# Properties predicted by machine learning for possibly hypothetical materials

Compound	Symmetry	Functional	Elastic stiffness C44 [GPa]
Bi₃AgTe₄	Pm, monoclinic	ML-r²SCAN+rVV10	15.8
Y3Cu2Sn4	C2/m	ML-r²SCAN	42.0
Mo₃Hf	Cm, monoclinic	ML-r²SCAN	81.5
Sn₅S₁₀P₂	P1̄, triclinic	ML-r²SCAN	11.2
Sr₄GeP	P4/mmm, tetragonal	ML-r²SCAN	15.5
ZnS₂O₄As₂F₁₂	Fdd2, orthorhombic	ML-r²SCAN+U	7.6
ZrPdPtZn	I-4m2	ML-r²SCAN	62.8
Ti6PdBi	I4/mmm	ML-r²SCAN	63.7
Al₂Pt₉Y	P4/mmm, tetragonal	ML-r²SCAN	97.8
TaPtLaO₆	P312, trigonal	ML-r²SCAN	57.4
C₁₂H₆GaCl₂O₄	C2/c, monoclinic	ML-r²SCAN+rVV10	5.7
Nd2FeIrO6	Pna21	ML-r²SCAN	66.4
La2RhIr2	Immm	ML-r²SCAN	12.9
SrMgAuGe2	I-4m2	ML-r²SCAN	47.3
NaEuSF	Pm, monoclinic	ML-r²SCAN	25.7
La8Ge3NTe4	R-3m	ML-r²SCAN+rVV10	49.1